Rough figures, taken from calculations and perturbed at random

wurtzite gallium nitride, Mg–In complex (MgGa–InGa) | approximate HSE06 hybrid DFT (remark: a level of In_Ga–Mg_Ga(0) may be missing) | (-1/0) charge transition level above the VBM: 0.2 eV
monoclinic zirconia, Sr substituting for Zr (SrZr) | approximate HSE06 hybrid DFT (remark: the host may rearrange around Sr_Zr(0)) | (-2/0) charge transition level above the VBM: 1.88 eV
4H-silicon carbide (P63mc, no. 186), N–S complex (N_i–S_C) | approximate HSE06 hybrid DFT (remark: N_i can rearrange into a lower defect) | pairing energy (positive means attraction) for n-type limit, E_F = E_c: 0.82 eV
hexagonal boron nitride, N vacancy defect (VN) | approximate HSE06 hybrid DFT | (-1/0) charge transition level above the VBM: 4.13 eV